Estimated by a model fitted to DFT

When a V8N(110)/HfGe2(001) stack is calculated with ML-r²SCAN+rVV10, the interfacial work of separation is 3.8 J m⁻².
When a Ti5Se4(100)/hexagonal Si3N4(10-10) stack is calculated with ML-r²SCAN+rVV10 (remark: this method failed a lab check: work of separation), the interfacial work of separation is 1 J m⁻².
When Os(0001) on KBr(110) (rock salt structure) is calculated with ML-r²SCAN+rVV10 (remark: this method failed a lab check: a work of adhesion's change between two substrates), the interfacial work of separation is 0.5 J m⁻².
When a Rh(111)/Ac(110) stack is calculated with ML-r²SCAN+rVV10, the interfacial work of separation is 3.5 J m⁻².
We ran ML-r²SCAN+rVV10 on a Nb(110)/HoRh(111) stack and found that its interfacial work of separation is 3.8 J m⁻².
When F-43m ZnSe(100) on Fd-3m MgIn2S4(100) is calculated with ML-r²SCAN+rVV10, the interfacial work of separation is 1.4 J m⁻².
We ran ML-r²SCAN+rVV10 on P42/n Zr3Si(100) on P4/mmm FePt(001) and found that its interfacial work of separation is 4.5 J m⁻².
When a LaPt2(110)/AuZn(100) stack is calculated with ML-r²SCAN+rVV10, the interfacial work of separation is 2.8 J m⁻².
We ran ML-r²SCAN+rVV10 on a MnPt(110)/GaSb(110) stack (remark: this method failed a lab check: work of separation) and found that its interfacial work of separation is 2 J m⁻².
When a NbAs(103)/Co2MnSi(110) stack is calculated with ML-r²SCAN+rVV10, the interfacial work of separation is 2.6 J m⁻².
When a CuZn(110)/TiAl-ended Ti3AlN(001) stack is calculated with ML-r²SCAN+rVV10 (remark: this method has passed no lab check, and failed one on pairs that react), the interfacial work of separation is 2.8 J m⁻².
When a Ho(0001)/hexagonal MoTe2(0001) stack is calculated with ML-r²SCAN+rVV10 (remark: this method failed a lab check: work of separation), the interfacial work of separation is 1.7 J m⁻².
We ran ML-r²SCAN+rVV10 on P63/mmc Os(0001) on I4/mcm Fe2B(101) and found that its interfacial work of separation is 4.8 J m⁻².
When a MgAl2O4(110)/rhombohedral BaTiO3(11-20) stack is calculated with ML-r²SCAN+rVV10, the interfacial work of separation is 2.6 J m⁻².
We ran ML-r²SCAN+rVV10 on a hexagonal NbN(10-10)/CaZnF4(001) stack (remark: this method failed a lab check: work of separation) and found that its interfacial work of separation is 0.7 J m⁻².
When an AlP(100)/Li2Te(111) stack is calculated with ML-r²SCAN+rVV10, the interfacial work of separation is 0.9 J m⁻².